formula & symmetry & method & C33 [GPa] \\
\hline
Mn-Pt-Sn compound Mn$_{3}$Pt$_{4}$Sn$_{4}$ & Immm & ML-r2SCAN meta-GGA & 181 \\
Sc4RuCo2Sn & R-3m & ML-r2SCAN meta-GGA & 185 \\